Estimated by a model fitted to DFT

Pa (101)/Ni3Sn4 (001) by surrogate r2SCAN+rVV10 → separation work 3.3 J/m2
cubic ZrO2 (111)/Y3TaO7 (110) by surrogate r2SCAN+rVV10 → separation work 3.3 J/m2
C2/m Pt3Si(10-1) on Pm-3m ScPt3(100) by surrogate r2SCAN+rVV10 → separation work 3.6 J/m2
Pt3Sn (111)/MoB2 (01−12) (rhombohedral MoB2 type) by surrogate r2SCAN+rVV10 (remark: this method has passed no lab check, and failed one on pairs that react) → ideal work of separation (W_sep) 3.4 J/m2
Bi3Se4 (0001)/Y3Ge5 (010) by surrogate r2SCAN+rVV10 → separation work 1.3 J/m2
YAg (110)/Zr2Se (100) by surrogate r2SCAN+rVV10 → separation work 1.8 J/m2
K2SiF6 (110)/SrZnF4 (001) by surrogate r2SCAN+rVV10 → separation work 0.6 J/m2
Pm-3m Cu3Au(100) on R-3m KYS2(10-14) by surrogate r2SCAN+rVV10 (remark: this method failed a lab check: work of separation) → separation work 1.1 J/m2
NbAs2 (10-1)/YN (100) by surrogate r2SCAN+rVV10 (remark: this method failed a lab check: work of separation) → separation work 1 J/m2
P-4m2 AlGaAs2(100) [zincblende (110)] on Pnma YScO3(100) by surrogate r2SCAN+rVV10 → separation work 1.9 J/m2
Sr2NBr (10-14)/KMgF3 (110) by surrogate r2SCAN+rVV10 → separation work 0.6 J/m2
P63/mmc Re(0001) on Imma BaAg2(011) by surrogate r2SCAN+rVV10 → separation work 2.2 J/m2
Ni3Se2 (10-11)/KDyS2 (10-14) by surrogate r2SCAN+rVV10 (remark: this method failed a lab check: work of separation) → separation work 0.9 J/m2
AgMg(110) on BaO(001) (rock salt structure) by surrogate r2SCAN+rVV10 (remark: this method failed a lab check: a work of adhesion's change between two substrates) → ideal work of separation (W_sep) 0.8 J/m2
ScSe (100)/LaCuO3 (01-12) by surrogate r2SCAN+rVV10 → separation work 5.9 J/m2
AuZn (111)/Pd3S (001) by surrogate r2SCAN+rVV10 → separation work 2.8 J/m2
Hf3AlN (010)/NiTiO3 (0001) by surrogate r2SCAN+rVV10 (remark: this method failed a lab check: work of separation) → separation work 2.9 J/m2
ZrTe2 (0001)/Cs2PtCl6 (111) by surrogate r2SCAN+rVV10 (remark: this method failed a lab check: work of separation) → separation work 0.2 J/m2
Bi2Ir2O7 (110)/InAs (110) by surrogate r2SCAN+rVV10 (remark: this method failed a lab check: work of separation) → separation work 1.1 J/m2
I4/mmm TiGa3(001) on Pm-3m TaIr3(100) by surrogate r2SCAN+rVV10 → separation work 6 J/m2
Ga (001)/NbRu (111) by surrogate r2SCAN+rVV10 → separation work 3.9 J/m2
K2PtS2 (011)/RbLuO2 (10-14) by surrogate r2SCAN+rVV10 → separation work 0.5 J/m2
YB2 (10-10)/Ni3Si (111) by surrogate r2SCAN+rVV10 → separation work 4.5 J/m2
I41/amd YSi2(001) on Ibam V6Si5(010) by surrogate r2SCAN+rVV10 → separation work 3.2 J/m2